Estimates, from a fitted model

For each compound: ML-estimated work function φ [eV]; ML-estimated thermal conductivity [W/(cm K)]
Mg₂Zr intermetallic: 3.68 0.22
P₀.₉₉₅₈S₀.₀₀₄₂: 4.25 0.23
La₀.₀₁Nd₀.₉₉ intermetallic: 3.16 0.11
tantalum zirconium silicide Ta₀.₁₅Zr₀.₈₅Si₂: 4.41 0.27
DySbP: 4.32 0.10
LaB₄.₉₈₁Al₀.₈₇₉: 2.91 0.9
Gd2Tm6SiC7: 2.86 0.046
barium strontium titanium oxide Ba₀.₉₁Sr₀.₀₉TiO₃: 4.43 0.036